| crystal | functional | remark | n-type barrier height [eV] |
|---|---|---|---|
| MgB2 on BeTe(110) | ML-r²SCAN with HSE06 band edges | this method failed a lab check | 1.41 |
| TaMoN on GaN(0001) | ML-r²SCAN with HSE06 band edges | this method failed a lab check | 0.63 |
| β-Ga2O3(100)–RhPb2 interface | ML-r²SCAN with HSE06 band edges | this method failed a lab check | 0.37 |
| c-BN(001)–MgGa2 interface | ML-r²SCAN with HSE06 band edges | this method failed a lab check | 3.03 |
| β-Ga2O3(100)–ScRh interface | ML-r²SCAN with HSE06 band edges | this method failed a lab check | 0.06 |
| InAlP2(110)–HfMo2 interface | ML-r²SCAN with HSE06 band edges | this method failed a lab check | 0.91 |
| β-Ga2O3(001)–NbGe2 interface | ML-r²SCAN with HSE06 band edges | this method failed a lab check | 0.57 |
| diamond(100)–TiH2 interface | ML-r²SCAN with HSE06 band edges | this method failed a lab check | 3.80 |
| GaN(10-10)–HfSn interface | ML-r²SCAN with HSE06 band edges | this method failed a lab check | 0.50 |
| HfCo2 on 6H-SiC(0001) | ML-r²SCAN with HSE06 band edges | this method failed a lab check | 1.05 |
| β-Ga2O3(100)–LaRh2 interface | ML-r²SCAN with HSE06 band edges | this method failed a lab check | 0.19 |
| ZnSe(001)–Pd3Sn interface | ML-r²SCAN with HSE06 band edges | this method failed a lab check | 1.19 |
| CdSe(0001)–TaRu interface | ML-r²SCAN with HSE06 band edges | this method failed a lab check | -0.37 |
| GaP(100)–CrB interface | ML-r²SCAN with HSE06 band edges | this method failed a lab check | 1.14 |
| InAlP2(001)–VIr interface | ML-r²SCAN with HSE06 band edges | this method failed a lab check | 1.04 |
| ZnS(001)–RhAs interface | ML-r²SCAN with HSE06 band edges | this method failed a lab check | 1.67 |